| Crystal | Symmetry | System | Theory | Remark | Result |
|---|---|---|---|---|---|
| Ca2GaAsO6 | C2/c | Si on Ga's site | ML-hybrid DFT (HSE06) | further charges may be stable | transition level above valence band (+1/0) 3.82 eV |
| monoclinic Ti$_{2}$PoO$_{6}$ | C2/c, #15 | - | ML-r2SCANh | without LO-TO splitting | highest zone-center phonon frequency 808 cm-1 |
| Ta$_{2}$B/Si(100) interface, with interfacial Sn | - | - | ML-r2SCAN with HSE06 band edges | this method failed a lab check | electron barrier 0.38 eV |
| amorphous Ge50As9Te35Se6 | - | - | ML-r2SCAN+rVV10 | a learned potential made the glass | Young's modulus 33.2 GPa |